Machine-learning estimates, not calculations

compound  functional  remark  result
cubic Rh2P(110) deposited on monoclinic ZrMo2O8(001)  ML-r2SCAN+rVV10  this method failed a lab check: work of separation  interface separation energy 0.9 J m-2
cubic NbRh3(111) deposited on cubic LaRh2(111)  ML-r2SCAN+rVV10  -  interface separation energy 3.4 J m-2
hexagonal TaSi2(10-11) deposited on tetragonal PtS(101)  ML-r2SCAN+rVV10  this method failed a lab check: work of separation  interface separation energy 2.5 J m-2
Fm-3m Pb(111) on Pm-3m BaNbO3(100)  ML-r2SCAN+rVV10  -  interface separation energy 0.9 J m-2
tetragonal In(101) deposited on cubic PbTiO3(100)  ML-r2SCAN+rVV10  this method failed a lab check: work of separation  interface separation energy 0.7 J m-2
cubic Pt(110) deposited on tetragonal Ti5Si4(101)  ML-r2SCAN+rVV10  -  interface separation energy 5.5 J m-2
Fm-3m ScSe(100) on R-3m PdCoO2(01-15)  ML-r2SCAN+rVV10  -  interface separation energy 3 J m-2
C2/c Cu6Sn5(100) on Fm-3m Ac(111)  ML-r2SCAN+rVV10  -  interface separation energy 2.1 J m-2
Fm-3m ErSb(100) on Pm-3m BaSnO3(100)  ML-r2SCAN+rVV10  this method failed a lab check: work of separation  interface separation energy 2.2 J m-2
rhombohedral RbHoSe2(0001) deposited on tetragonal KInTe2(100)  ML-r2SCAN+rVV10  -  interface separation energy 0.3 J m-2
rhombohedral Cr2O3(0001) deposited on cubic NaBr(100)  ML-r2SCAN+rVV10  -  interface separation energy 0.8 J m-2
P21/m MoTe2(001) on Fm-3m Li2Te(110)  ML-r2SCAN+rVV10  this method failed a lab check: work of separation  interface separation energy 0.3 J m-2
interface between Cu(001) and HfSi2(101)  ML-r2SCAN+rVV10  this method has passed no lab check, and failed one on pairs that react  work of interfacial separation per unit area 3 J m-2
tetragonal WSi2(110) deposited on cubic Ge(110)  ML-r2SCAN+rVV10  this method failed a lab check: work of separation  interface separation energy 2.3 J m-2
monoclinic NbAs2(20-1) deposited on cubic Ag(110)  ML-r2SCAN+rVV10  -  interface separation energy 1.8 J m-2
tetragonal Sn(110) deposited on cubic RhSi(111)  ML-r2SCAN+rVV10  -  interface separation energy 2.4 J m-2
TiSi2(010) (Cmcm) deposited on cubic CaS(100)  ML-r2SCAN+rVV10  this method failed a lab check: work of separation  interface separation energy 0.9 J m-2
cubic SmRh(100) deposited on rhombohedral NaRhO2(10-14)  ML-r2SCAN+rVV10  this method failed a lab check: work of separation  interface separation energy 3 J m-2
F-43m AlP(110) on Pnma YScO3(001)  ML-r2SCAN+rVV10  -  interface separation energy 2.2 J m-2
hexagonal Cr2AlC(10-10) deposited on cubic Li2S(110)  ML-r2SCAN+rVV10  this method failed a lab check: work of separation  interface separation energy 0.5 J m-2
cubic ThGe(100) deposited on cubic AuZn(110)  ML-r2SCAN+rVV10  -  interface separation energy 1.9 J m-2
cubic Na(100) deposited on cubic Ni(110)  ML-r2SCAN+rVV10  -  interface separation energy 1.5 J m-2
cubic Co(111) deposited on orthorhombic ZrSi2(021)  ML-r2SCAN+rVV10  -  interface separation energy 3.5 J m-2
rhombohedral SrCN2(01-12) deposited on monoclinic La2Si2O7(011)  ML-r2SCAN+rVV10  -  interface separation energy 0.9 J m-2
orthorhombic CaSO4(001) deposited on rhombohedral CrI3(0001)  ML-r2SCAN+rVV10  -  interface separation energy 0.2 J m-2
rhombohedral NaTmS2(10-14) deposited on cubic BaSnO3(110)  ML-r2SCAN+rVV10  -  interface separation energy 0.9 J m-2
cubic NbRh3(100) deposited on cubic Ar(100)  ML-r2SCAN+rVV10  this method failed a lab check: work of separation  interface separation energy 0.2 J m-2
interface between Pt(001) and ZnWO4(010)  ML-r2SCAN+rVV10  this method failed a lab check: a work of adhesion's change between two substrates  work of interfacial separation per unit area 0.9 J m-2
cubic LaRu2(100) deposited on tetragonal ZrAl3(001)  ML-r2SCAN+rVV10  -  interface separation energy 4 J m-2
tetragonal CoPt(001) deposited on cubic CoSi(100)  ML-r2SCAN+rVV10  -  interface separation energy 3.8 J m-2
Fm-3m Cu(100) on C2221 BaNb2O6(021)  ML-r2SCAN+rVV10  this method failed a lab check: work of separation  interface separation energy 0.7 J m-2
Pm-3n Mo3Si(100) on P6/mmm YCu5(10-10)  ML-r2SCAN+rVV10  -  interface separation energy 3.5 J m-2